ML-r2SCAN gives the Fr₂MgZn₂Si₂H₁₀(201) surface [C2/c, #15] a surface energy of 0.2 J/m2.